Wherever a method is named below, the value is a machine-learned estimate of what it would give, not a calculation or measurement. Some random noise has been added.

ML-r2SCAN | the Pd (111)/wolframite-type ZnWO₄ (010) interface with 13.9 atoms of F per square nanometre (remark: not checked against measurements) | relaxed work of separation (cost per unit area of detaching the film, with the impurity on the more favourable face) | about 0.2 J m-2
For one Zr atom in an interstitial position bound to a monovacancy with three Mg substituted in its first shell in diamond cubic Si (Fd-3m), the incremental binding energy (separate cluster and interstitial minus the combined complex, all neutral) at the ML-HSE06 level of theory is about 2.3 eV.
Property: bulk-to-interface segregation energy; system: a single Mo interstitial at the Si (100) face beneath a layer of La₅Si₃ (remark: an idealized interface); ML-r2SCAN value: about -1.77 eV.
Within the ML-HSE06 approximation, the attachment energy (one extra neutral interstitial joining a neutral cluster, positive if bound) for a single Mn interstitial bound to a vacancy whose nearest neighbours include one Se in diamond-cubic Ge (Fd-3m) takes the value about 3.5 eV.
In ML-HSE06, the pairing energy (energy released on pairing) for neutral pair from neutral constituents associated with Be on Ge's site next to interstitial Pd in zinc-blende SiGe (F-43m, an ordered alloy) is 1.71 eV.
If you need the segregation energy (dopant energy at the best interface site minus that inside the semiconductor) for Te at a site normally held by Si placed at the TiAl₂ (relaxed from COD 1528043)-on-Si (111) interface (remark: an idealized interface), ML-r2SCAN gives about -1.72 eV.
At the ML-HSE06 level, the sequential binding energy (energy with which the preformed neutral cluster holds one further neutral interstitial) for the Sn2V complex in diamond-cubic Ge (Fd-3m) after capturing the H_i defect is 2.09 eV.
Applied to one Cr atom in an interstitial position at the buried interface of Zr (hcp)-covered Si (111) (remark: an idealized interface), ML-r2SCAN gives the interface segregation energy as -2.7 eV.
Result for Ba on Sn's site next to interstitial Na in alpha-SnO (P4/nmm), ML-HSE06 level, binding energy (positive if they attract) (between neutral defects): 1.15 eV.
Applied to Ir (001)/scheelite-type LiYF₄ (112) with P at 0.54 monolayer coverage between film and substrate (remark: not checked against measurements), ML-r2SCAN gives the relaxed separation work as 0.1 J m-2.
ML-HSE06 predicts the sequential binding energy (energy with which the preformed neutral cluster holds one further neutral interstitial) for S at an interstitial site added to a monovacancy with four As substituted in its first shell in diamond cubic Si (#227) to be 1.0 eV.
Q: What is the ML-HSE06 binding energy (positive if they attract) (between neutral defects) for a substitutional Sr impurity at the Ge site adjacent to a Ru interstitial (Sr_Ge–Ru_i) in zinc-blende Si0.5Ge0.5 (ordered alloy)? A: 2.95 eV.
For a system consisting of the Ca (111)/bixbyite-type Sc₂O₃ (110) interface after the addition of 5.1 atoms/nm² of O (remark: this method failed a lab check: a work of adhesion's change between two substrates), the ML-r2SCAN+rVV10 interfacial work of separation (both surfaces relaxed, impurity retained by the one that binds it more strongly) is about 1.7 J m-2.
We report the ML-HSE06 pairing energy (energy cost of separating the pair) for neutral pair from neutral constituents for interstitial Co next to interstitial Ti in diamond-cubic Ge (Fd-3m) as 1.6 eV.
We consider W on Zr's site next to interstitial Li in monoclinic ZrO2 (P21/c), for which the ML-HSE06 binding energy (positive if they attract) (between neutral defects) is 3.45 eV.
